1. a-Lu$_{0.6}$Sc$_{0.4}$O$_{1.5}$ on 4H-SiC: ML-r2SCAN with hybrid band edges (remark: a learned potential made the glass; this method failed a lab check) conduction-edge offset (Lu$_{0.6}$Sc$_{0.4}$O$_{1.5}$ minus 4H-SiC) 0.29 eV
2. a-Si$_{0.7}$Al$_{0.3}$O$_{0.74}$N$_{0.74}$ on 4H-SiC: ML-r2SCAN with hybrid band edges (remark: a learned potential made the glass; this method failed a lab check) conduction-edge offset (Si$_{0.7}$Al$_{0.3}$O$_{0.74}$N$_{0.74}$ minus 4H-SiC) 1.72 eV
3. a-Al$_{0.9}$Ta$_{0.1}$O$_{1.6}$ on ML WSe$_2$: ML-r2SCAN with hybrid band edges (remark: a learned potential made the glass; this method failed a lab check) conduction-edge offset (Al$_{0.9}$Ta$_{0.1}$O$_{1.6}$ minus WSe$_2$) 1.41 eV
4. amorphous Si0.6Al0.4O1.54N0.17 on InGaSb2: ML-r2SCAN with hybrid band edges (remark: a learned potential made the glass; this method failed a lab check) conduction-edge offset (Si$_{0.6}$Al$_{0.4}$O$_{1.54}$N$_{0.17}$ minus InGaSb$_2$) 4.04 eV
5. a-Zr$_{0.9}$Be$_{0.1}$O$_{1.9}$ on 4H-SiC: ML-r2SCAN with hybrid band edges (remark: a learned potential made the glass; this method failed a lab check) conduction-edge offset (Zr$_{0.9}$Be$_{0.1}$O$_{1.9}$ minus 4H-SiC) 0.37 eV
6. amorphous Ca0.6Hf0.4O1.4 on GaN: ML-r2SCAN with hybrid band edges (remark: a learned potential made the glass; this method failed a lab check) conduction-edge offset (Ca$_{0.6}$Hf$_{0.4}$O$_{1.4}$ minus GaN) 1.63 eV
7. amorphous Ti0.9Ga0.1O1.95 on AlGaAs2: ML-r2SCAN with hybrid band edges (remark: a learned potential made the glass; this method failed a lab check) conduction-edge offset (Ti$_{0.9}$Ga$_{0.1}$O$_{1.95}$ minus AlGaAs$_2$) -0.10 eV
8. amorphous SiZrO4 on GaAs: ML-r2SCAN with hybrid band edges (remark: a learned potential made the glass; this method failed a lab check) conduction-edge offset (SiZrO$_4$ minus GaAs) 2.45 eV
9. a-Nd$_2$O$_3$ on InGaAs$_2$: ML-r2SCAN with hybrid band edges (remark: a learned potential made the glass; this method failed a lab check; 4f levels left out) conduction-edge offset (Nd$_2$O$_3$ minus InGaAs$_2$) 2.44 eV
10. a-Ta$_{0.7}$La$_{0.3}$O$_{1.89}$N$_{0.21}$ on GaN: ML-r2SCAN with hybrid band edges (remark: a learned potential made the glass; this method failed a lab check) conduction-edge offset (Ta$_{0.7}$La$_{0.3}$O$_{1.89}$N$_{0.21}$ minus GaN) 1.31 eV
11. a-Si$_{0.8}$Hf$_{0.2}$O$_2$ on ML MoTe$_2$: ML-r2SCAN with hybrid band edges (remark: a learned potential made the glass; this method failed a lab check) conduction-edge offset (Si$_{0.8}$Hf$_{0.2}$O$_2$ minus MoTe$_2$) 2.29 eV
12. amorphous Ti0.9B0.1O1.19N0.51 on GaN: ML-r2SCAN with hybrid band edges (remark: a learned potential made the glass; this method failed a lab check) conduction-edge offset (Ti$_{0.9}$B$_{0.1}$O$_{1.19}$N$_{0.51}$ minus GaN) 0.20 eV
13. amorphous Ta0.8Lu0.2O2.3 on GaN: ML-r2SCAN with hybrid band edges (remark: a learned potential made the glass; this method failed a lab check) conduction-edge offset (Ta$_{0.8}$Lu$_{0.2}$O$_{2.3}$ minus GaN) 1.42 eV
14. a-Lu$_{0.6}$Hf$_{0.4}$O$_{1.46}$N$_{0.16}$ on ML WS$_2$: ML-r2SCAN with hybrid band edges (remark: a learned potential made the glass; this method failed a lab check) conduction-edge offset (Lu$_{0.6}$Hf$_{0.4}$O$_{1.46}$N$_{0.16}$ minus WS$_2$) 2.62 eV
15. a-Al$_{0.9}$Zr$_{0.1}$O$_{1.13}$N$_{0.28}$ on SiGe: ML-r2SCAN with hybrid band edges (remark: a learned potential made the glass; this method failed a lab check) conduction-edge offset (Al$_{0.9}$Zr$_{0.1}$O$_{1.13}$N$_{0.28}$ minus SiGe) 1.84 eV
16. amorphous Ge0.8Sc0.2O1.9 on InGaAs2: ML-r2SCAN with hybrid band edges (remark: a learned potential made the glass; this method failed a lab check) conduction-edge offset (Ge$_{0.8}$Sc$_{0.2}$O$_{1.9}$ minus InGaAs$_2$) 1.82 eV
17. amorphous B0.6N0.4O1.9 on Si: ML-r2SCAN with hybrid band edges (remark: a learned potential made the glass; this method failed a lab check) conduction-edge offset (B$_{0.6}$N$_{0.4}$O$_{1.9}$ minus Si) 2.30 eV
18. a-Mg$_{0.9}$Al$_{0.1}$O$_{1.05}$ on GaAs: ML-r2SCAN with hybrid band edges (remark: a learned potential made the glass; this method failed a lab check) conduction-edge offset (Mg$_{0.9}$Al$_{0.1}$O$_{1.05}$ minus GaAs) 1.59 eV
19. a-Si$_{0.6}$Dy$_{0.4}$O$_{1.54}$N$_{0.17}$ on 4H-SiC: ML-r2SCAN with hybrid band edges (remark: a learned potential made the glass; this method failed a lab check; 4f levels left out) conduction-edge offset (Si$_{0.6}$Dy$_{0.4}$O$_{1.54}$N$_{0.17}$ minus 4H-SiC) 1.79 eV
20. a-Mg$_{0.8}$Sc$_{0.2}$O$_{1.1}$ on GaN: ML-r2SCAN with hybrid band edges (remark: a learned potential made the glass; this method failed a lab check) conduction-edge offset (Mg$_{0.8}$Sc$_{0.2}$O$_{1.1}$ minus GaN) 1.15 eV
21. a-Sc$_2$Ti$_2$O$_7$ on GaN: ML-r2SCAN with hybrid band edges (remark: a learned potential made the glass; this method failed a lab check) conduction-edge offset (Sc$_2$Ti$_2$O$_7$ minus GaN) 0.99 eV
22. a-Al$_{0.9}$B$_{0.1}$O$_{1.5}$ on ML MoS$_2$: ML-r2SCAN with hybrid band edges (remark: a learned potential made the glass; this method failed a lab check) conduction-edge offset (Al$_{0.9}$B$_{0.1}$O$_{1.5}$ minus MoS$_2$) 2.32 eV
23. a-TiO$_{0.8}$N$_{0.8}$ on ML WS$_2$: ML-r2SCAN with hybrid band edges (remark: a learned potential made the glass; this method failed a lab check) conduction-edge offset (Ti$_1$O$_{0.8}$N$_{0.8}$ minus WS$_2$) -0.02 eV
24. a-Zr$_2$Y$_2$O$_7$ on GaAs: ML-r2SCAN with hybrid band edges (remark: a learned potential made the glass; this method failed a lab check) conduction-edge offset (Zr$_2$Y$_2$O$_7$ minus GaAs) 1.77 eV